Y2Ni2O7 in Fd-3m
functional: ML-r²SCANh
optical dielectric constant: 9.1

Co1 Fe1 Hf4 Ni5 P4 in Pm
functional: ML-DFT-r2SCAN
plasma energy: 1.47 eV

MgPtGe in P-62m, (10-10) surface
functional: ML-RPBE
E$_{ads}$ of CO (RPBE): -0.60 eV

Mn5Si3-type Ti$_5$Si$_3$(10$\bar{1}$0)/Ir(111) interface
functional: ML-r²SCAN+rVV10
remark: this method failed a lab check
interface separation energy: 5.35 J/m²

Cu4 Pr3 Sn2 in P6/mmm
functional: ML-DFT-r2SCAN
bulk modulus K: 74 GPa

amorphous AlBGeO$_x$ (Al:B:Ge = 64:29:7)
functional: ML-r²SCAN with HSE06's shift
remark: a learned potential made the glass; this method failed a lab check
estimated E$_{Tauc}$: 5.47 eV

zinc (Zn) in Fm$\bar{3}$m, dilute limit of Te doping
functional: ML-DFT-r2SCAN
solution energy relative to the elemental solute: 1.21 eV

ML Sb$_2$Te$_3$/TiTe$_2$ interface
functional: ML-r²SCAN+rVV10
unrelaxed separation energy per unit area: 0.26 J/m²

HoAuSn in F-43m, (100) surface, from the bulk band edges
functional: ML-DFT-HSE06
remark: 4f levels left out
ionization potential: 3.89 eV

ML ZrNCl/Td-WTe$_2$ interface
functional: ML-r²SCAN+rVV10
unrelaxed separation energy per unit area: 0.22 J/m²

amorphous SiAlZnLaO$_x$ (Si:Al:Zn:La = 41:23:18:18)
functional: ML-DFT-r2SCAN
remark: a learned potential made the glass
zero-frequency dielectric constant: 9.8

Bi2 Ir1 O8 Y1 in Cmmm
functional: ML-DFT-r2SCAN
estimated band gap E$_g$: 0.00 eV

Zr2Ag2Al in P4/mbm, (221) surface
functional: ML-DFT-r2SCAN
work function φ: 3.96 eV

YB$_{12}$(110) (Fm$\bar{3}$m)/RbF(100) (Fm$\bar{3}$m)
functional: ML-r²SCAN+rVV10 with HSE06 band edges
remark: this method failed a lab check
Schottky barrier height for electrons: 1.46 eV

Ag2 Hg1 S1 Se3 Si1 in P1, antisite Si on the Ag sublattice (Si$_{Ag}$)
functional: ML-DFT-HSE06
remark: further charges may be stable
transition level ε(+/0) measured from the VBM: 1.31 eV

Na$_2$S$_5$(110) (Pnma)/AgLaOS(001) (P4/nmm) heterojunction, lattice match 3
functional: ML-r²SCAN+rVV10 with HSE06 band edges
E$_v$(Na$_2$S$_5$) - E$_v$(AgLaOS): -0.83 eV

Co1 Rb1 S3 Tm1(001) slab in Cmcm
functional: ML-r²SCAN+rVV10
remark: 4f levels left out
ionization potential: 4.25 eV

CoRh5Ga6 in Immm
functional: ML-DFT-r2SCAN
plasma energy: 4.01 eV

Be30 Cu5 S34 Te2 in F$\bar{4}$3m
functional: ML-DFT-HSE06
estimated band gap E$_g$: 0.05 eV

Cu1 Ge2 Te3 in Immm, neutral Ge vacancy defect (Vac$_{Ge}$), Ge-rich chemical potentials
functional: ML-r²SCAN+rVV10
ΔE$_f$: 0.04 eV

F-doped Pt at 550 K
functional: ML-DFT-r2SCAN
segregation free energy at grain boundaries (ΔF$_{seg}$): -0.65 eV

amorphous W–Sn–Se (61 at.% W, 4 at.% Sn and 35 at.% Se)
functional: ML-r²SCAN with HSE06's shift
remark: a learned potential made the glass; this method failed a lab check
estimated E$_{Tauc}$: 2.21 eV

crystalline Ta3AlC4 on amorphous HfSiO4 with 7 O/nm² between them
functional: ML-DFT-r2SCAN
remark: a learned potential made the glass; this method failed a lab check
EWF: 4.22 eV

film of Cu(100) (Fm$\bar{3}$m) on Pt$_2$Si(112) (I4/mmm)
functional: ML-r²SCAN+rVV10
remark: this method failed a lab check
work of separation per unit area: 3.22 J/m²

BaNiF$_6$(11$\bar{2}$0) (R$\bar{3}$m)/CuI(10$\bar{1}$0) (P6$_3$mc) heterojunction
functional: ML-r²SCAN+rVV10 with HSE06 band edges
E$_v$(BaNiF$_6$) - E$_v$(CuI): -3.10 eV

B2 Be6 Ca1 N8 Sr2 in P$\bar{3}$m1
functional: ML-DFT-PBEsol
shear modulus G: 91 GPa

ScGa7(BSb4O16)(SbO4)5 in C2
functional: ML-r²SCAN+U
bulk modulus K: 205 GPa

C$_{13}$H$_{21}$NO$_4$S in C2, 300 K
functional: ML-DFT-r2SCAN
phonon thermal conductivity of the isotopically pure crystal: 1.32 W/m-K

Bi1 Ge2 Ti5 in I4/mcm
functional: ML-DFT-r2SCAN
plasma energy: 2.21 eV

ScZr3Ru4 in Pmmm
functional: ML-DFT-r2SCAN
bulk modulus K: 186 GPa

yttrium oxyorthogermanate (Y$_2$GeO$_5$) in P2$_1$/c, Zr atom occupying an Y lattice site (Zr$_{Y}$), at the chemical potential limit most favorable to the defect
functional: ML-r²SCAN with HSE06 band edges
remark: further charges may be stable
E$_{form}$ (E$_F$ at midgap): 0.09 eV

Ge/Al0.75Ga0.25As0.5625Sb0.4375 on Ge(001)
functional: ML-HSE06 + spin-orbit coupling
remark: this method failed a lab check
E$_c$(Al$_{0.75}$Ga$_{0.25}$As$_{0.5625}$Sb$_{0.4375}$) - E$_c$(Ge): 0.07 eV